Q: What does ML-r2SCAN+rVV10 give for a (1 0 0)-oriented surface of KNa₂Y₂CuSi in Amm2, orthorhombic?
A: The work function is 2.38 eV.

Task: estimate the ML-r2SCAN result for La₁₂Co₆Au in Im3̄, cubic.
Answer: plasma frequency 1.96 eV

Task: estimate the ML-r2SCAN+rVV10 result for P42/mnm SnO2(101) on P63/mmc MoTe2(0001) (remark: this method failed a lab check).
Answer: W_sep 0.49 J m⁻²

Task: estimate the ML-r2SCAN+rVV10 result for a two-layer YCI slab (remark: this method failed a lab check).
Answer: work of separation W_sep 0.238 J m⁻²

Task: estimate the ML-r2SCAN+rVV10 result for Na(110) on ZrO2-ended BaZrO3(001) (cubic perovskite structure) (remark: this method failed a lab check).
Answer: W_sep 0.71 J m⁻²

Q: What does ML-r2SCAN+rVV10 give for Zr(0001) on WSi2(001) (molybdenum disilicide structure) (remark: this method failed a lab check)?
A: The W_sep is 4.39 J m⁻².

Task: estimate the ML-r2SCAN+rVV10 result for S and Se on each other's sites in W2SeS3 in Pm (charge: 0).
Answer: formation energy of a pair of neighbouring anti-site defects -0.12 eV

Task: estimate the ML-r2SCAN+U result for Ti₂TaO₆ in P4̄2₁m, tetragonal.
Answer: formation energy per atom -3.27 eV per atom